Estimated by a model fitted to DFT

Calculations on Fm-3m GeTe(110) on F-43m LiZnN(110) with ML-predicted r2SCAN+rVV10 yield a work of separation of 0.95 J/m2.
Calculations on a film of Sb(0001) [R-3m] on LiZn(111) [Fd-3m] with ML-predicted r2SCAN+rVV10 yield a work of separation of 1.03 J/m2.
With ML-predicted r2SCAN+rVV10, we obtain for a film of LaCu2(10-10) [P6/mmm] on LaCd(110) [Pm-3m] a work of separation of 2.31 J/m2.
Calculations on CuZn(110) on Bi2O3(010) (bismite structure) with ML-predicted r2SCAN+rVV10 (remark: this method failed a lab check: a work of adhesion's change between two substrates) yield a work of separation of 0.63 J/m2.